Calculated results with some random noise added

bixbyite Sc2O3, Al atom occupying a Sc site next to Mg on the Sc site by approximate HSE06 (remark: the host may rearrange around Al_Sc–Mg_Sc(+2); the host may rearrange around Mg_Sc(+1)) => binding energy (positive if they attract) (Al_Sc(+1) + Mg_Sc(+1) → Al_Sc–Mg_Sc(+2)) 0.09 eV
bixbyite Y2O3, Al_Y-H_i pair by approximate HSE06 => fixed-charge binding energy for Al_Y(0) + H_i(-1) → Al_Y–H_i(-1) 0.43 eV
quartz-type GeO2, Si on Ge's site next to a vacancy of Ge by approximate HSE06 (remark: Si_Ge–v_Ge(0) has rearranged away from the named sites; the host may rearrange around Si_Ge–v_Ge(0); Si_Ge–v_Ge can rearrange into a lower defect; v_Ge can rearrange into a lower defect) => pair binding energy (Si_Ge(0) + v_Ge(0) → Si_Ge–v_Ge(0)) 0.23 eV
NiSi, N interstitial, orthorhombic by approximate r2SCAN => kinetic barrier to long-range diffusion (along [1 0 0]) 0.89 eV
monoclinic HfO2 (P21/c), La on the Hf site paired with Nb at a Hf site by approximate HSE06 => energy of the -1/-2 transition above the valence band top 4.51 eV
α-Al2O3 (R-3c), C on Al's site next to a vacancy of O by approximate HSE06 (remark: C_Al–v_O can rearrange into a lower defect) => binding energy evaluated at mid-gap 1.78 eV
wurtzite GaN, Be_Ga-F_i pair by approximate HSE06 (remark: Be_Ga–F_i can rearrange into a lower defect; F_i can rearrange into a lower defect) => charge-conserving binding energy for Be_Ga(-1) + F_i(0) → Be_Ga–F_i(-1) 0.38 eV
zinc-blende SiGe, Ga on Si's site next to P on Si's site, an ordered alloy by approximate HSE06 (remark: Ga_Si–P_Si(0) can rearrange into a lower defect; P_Si(+1) can rearrange into a lower defect) => stabilization energy of the pair in Ga_Si(-1) + P_Si(+1) → Ga_Si–P_Si(0) -0.06 eV
WSe2, +1 state of Co(i), bulk 2H, unpaired electrons: 2 by approximate HSE06 => long-range migration barrier (within the (0 0 1) plane) 0.77 eV
ZnS, Li on the Zn site paired with a Zn vacancy carrying total charge -3, zinc-blende by approximate r2SCAN (remark: The guest and the vacancy have formal charges of one sign, so they may repel, and be kept together only by the definition) => energy barrier for diffusion (excluding formation) (in all three dimensions) 0.91 eV
C (Fd-3m), Si_C-H_i complex by approximate HSE06 => binding energy of the -1 complex 0.16 eV
anatase TiO2 (I41/amd), complex of Y occupying one Ti site and a single Y atom replacing Ti at nearest-neighbour separation by approximate HSE06 => transition level above valence band (0/-1) 1.44 eV
zinc-blende GaP, N on P's site next to N on P's site by approximate HSE06 (remark: at or just beyond a band edge in HSE06) => energy of the -1/-2 transition below the conduction band bottom 0.14 eV
hexagonal La2O3, Hf_La substitution next to N replacing an O atom by approximate HSE06 (remark: the host may rearrange around Hf_La–N_O(+6); Hf_La–N_O(+6) may not be converged; the host may rearrange around N_O(+5); N_O(+5) may not be converged) => complex binding energy, Hf_La(+1) + N_O(+5) → Hf_La–N_O(+6) 0.23 eV
fcc Al, Al-site Mo with an adjacent Al vacancy by approximate r2SCAN => kinetic barrier to long-range diffusion (in all three dimensions) 2.64 eV
zinc-blende BN, carbon replacing a boron atom paired with a C_B substitution by approximate HSE06 (remark: some electrons of C_B–C_B(-4) may be the host's own; C_B–C_B(-4) may not be converged) => binding energy for E_F pinned at the conduction band's bottom 1.56 eV